Estimates for ideal, clean interfaces

| Formula | Functional | Remark | Result |
|---|---|---|---|
| MgPd (110)/Mo3B2 (201) interface | ML-predicted r2SCAN+rVV10 | - | work of interfacial separation 3.33 J/m^2 |
| Cc Cu2GeS3(010) on R-3c Ba3W2O9(01-12) | ML-predicted r2SCAN+rVV10 | - | work of interfacial separation 0.7 J/m^2 |
| TaN (10-10) (P-6m2)/KZnF3 (100) interface | ML-predicted r2SCAN+rVV10 | this method failed a lab check: work of separation | work of interfacial separation 1.32 J/m^2 |
| ScAl3 (100)/TlCl (100) interface | ML-predicted r2SCAN+rVV10 | this method failed a lab check: work of separation | work of interfacial separation 0.57 J/m^2 |
| HoMg (100)/ScAlN2 (010) [wurtzite (10-10)] interface | ML-predicted r2SCAN+rVV10 | this method failed a lab check: work of separation | work of interfacial separation 2.4 J/m^2 |
| Os (0001)–La2O3 (0001) (A-type sesquioxide structure) interface | ML-predicted r2SCAN+rVV10 | this method failed a lab check: a work of adhesion's change between two substrates | work of separation (WoS) 1.19 J/m^2 |
| Al3Sc(111) on HfGeO4(001) (scheelite structure) | ML-predicted r2SCAN+rVV10 | this method failed a lab check: a work of adhesion's change between two substrates | work of separation (WoS) 1.49 J/m^2 |
| Co2MnSi (110)/SrZrN2 (10-14) interface | ML-predicted r2SCAN+rVV10 | this method failed a lab check: work of separation | work of interfacial separation 1.44 J/m^2 |
| TiN (001)–Mo2B (101) (CuAl2 structure) interface | ML-predicted r2SCAN+rVV10 | this method has passed no lab check, and failed one on pairs that react | work of separation (WoS) 2.6 J/m^2 |
| SmRh (100)/MgMoO4 (110) interface | ML-predicted r2SCAN+rVV10 | this method failed a lab check: work of separation | work of interfacial separation 1.84 J/m^2 |
| Si (111)/AgCuS (001) interface | ML-predicted r2SCAN+rVV10 | - | work of interfacial separation 2.19 J/m^2 |
| P21/m TaSe3(10-2) on I4/mmm Pt2Si(101) | ML-predicted r2SCAN+rVV10 | - | work of interfacial separation 0.97 J/m^2 |
| Ta (110)–TaN (001) (rock salt structure) interface | ML-predicted r2SCAN+rVV10 | this method has passed no lab check, and failed one on pairs that react | work of separation (WoS) 3.48 J/m^2 |
| LaS (100)/AgAlS2 (101) interface | ML-predicted r2SCAN+rVV10 | this method failed a lab check: work of separation | work of interfacial separation 1.13 J/m^2 |
| Cu (111)–C (001) (diamond structure) interface | ML-predicted r2SCAN+rVV10 | this method failed its lab check | work of separation (WoS) 2.69 J/m^2 |
| CoB (110)/Cu2MgSiS4 (010) interface | ML-predicted r2SCAN+rVV10 | this method failed a lab check: work of separation | work of interfacial separation 1.85 J/m^2 |